Machine-learning estimates (not simulated directly):

Task: estimate the ML-HSE06 with spin-orbit coupling where it matters, over all directions result for PbGa2Ge6Te2 (space group R-3m) (carriers: electrons).
Answer: me* 0.12 m₀

Q: What does ML-r²SCAN give for the neutral N vacancy in V2RuN (space group R3m) (N-rich)?
A: The E_form is 2.9 eV.

Q: What does ML-r2SCAN+rVV10 give for amorphous Ta59Zn41 oxide (remark: a learned potential made the glass)?
A: The ΔE_form is -2.6 eV/atom.

Q: What does an ML model of the study of a defect (r2SCAN+rVV10, against HSE06's band edges) give for an O-on-I substitution in hafnium tetraiodide (space group C2/c) (remark: further charges may be stable)?
A: The defect formation enthalpy at mid-gap EF under the growth conditions most favourable to the defect is 1.2 eV.

Q: What does ML-r2SCAN+rVV10 with HSE06 band edges give for a film of Os(0001) on SrHfO3(001) (orthorhombic perovskite type)?
A: The electron barrier height is 2.2 eV.

Task: estimate the ML-r2SCAN+rVV10 result for the Ni2IrTe6(0001) surface (space group R-3m).
Answer: work function φ 4.9 eV

Q: What does ML-r2SCAN+rVV10 with HSE06 band edges give for orthorhombic SrSnO3(010) on tetragonal TmOI(001) (remark: 4f levels left out)?
A: The VBO (SrSnO3 − TmOI) is 0.4 eV.

Q: What does ML-r2SCAN+rVV10 give for amorphous In81P19 oxide (remark: a learned potential made the glass)?
A: The Young's modulus is 93 GPa.

Q: What does ML-r2SCAN+rVV10 with HSE06 band edges give for a film of Na(110) on CdF2(111) (fluorite type)?
A: The electron barrier height is -0.2 eV.

Q: What does ML-r²SCAN give for the Nb4GaC2(10-10) surface (space group P6_3/mmc)?
A: The surface energy γ is 2.4 J/m2.

Task: estimate the ML-HSE06 + spin-orbit coupling result for the GaSb/Al0.625Ga0.375Sb interface on Al0.625Ga0.375Sb(001) (remark: this method failed a lab check).
Answer: VBO (GaSb − Al0.625Ga0.375Sb) 0.3 eV

Task: estimate the ML-RPBE result for the Co2ZnSi(10-10) surface (space group P-3m1).
Answer: RPBE adsorption energy of H -0.4 eV